Predictions of a model fitted to DFT for real and hypothetical materials (not first-principles results)

* Sr<sub>4</sub>HfTi<sub>3</sub>O<sub>12</sub> [P2<sub>1</sub>/c], (001) facet: ML-r²SCAN surface energy 1.21 J/m2
* ScTiRh2 [Fm-3m], (311) surface: ML-r²SCAN surface energy 1.80 J/m2
* CdMoC<sub>2</sub> [P6<sub>3</sub>/mmc], (0001) facet: ML-r²SCAN surface energy 0.66 J/m2
* V<sub>5</sub>Cr<sub>6</sub>Al [Immm], (103) facet: ML-r²SCAN surface energy 2.46 J/m2
* Fe<sub>6</sub>Zn<sub>2</sub>CN [C2/m], (130) facet: ML-r²SCAN surface energy 1.78 J/m2
* EuAt<sub>3</sub> [Cmcm], (041) facet: ML-r2SCAN+rVV10 surface energy 0.22 J/m2
* W<sub>2</sub>GeN [P-6m2], (20-21) facet: ML-r²SCAN surface energy 1.76 J/m2
* LaRhC<sub>2</sub> [P4<sub>1</sub>], (112) facet: ML-r2SCAN+rVV10 surface energy 1.47 J/m2
* Hf5N6 [C2/m], (20-1) surface: ML-r²SCAN surface energy 1.47 J/m2
* Ca<sub>2</sub>LaYP<sub>3</sub>Pd<sub>8</sub> [Pm], (11-1) facet: ML-r²SCAN surface energy 1.14 J/m2
* CuRuO<sub>4</sub> [P2<sub>1</sub>/c], (011) facet: ML-r2SCAN+rVV10 surface energy 0.99 J/m2
* SrSc4Pt5 [P4/mmm], (221) surface: ML-r²SCAN surface energy 1.24 J/m2
* ZrY2 [P63/mmc], (10-10) surface: ML-r²SCAN surface energy 1.19 J/m2
* SrZn<sub>4</sub>S<sub>5</sub> [P2<sub>1</sub>3], (110) facet: ML-r2SCAN+rVV10 surface energy 0.64 J/m2
* Cu<sub>5</sub>AgAu<sub>4</sub> [Pmmm], (113) facet: ML-r²SCAN surface energy 1.15 J/m2
* Na<sub>2</sub>Ga<sub>2</sub>O(BO<sub>3</sub>)<sub>2</sub> [P2<sub>1</sub>/c], (102) facet: ML-r²SCAN surface energy 0.82 J/m2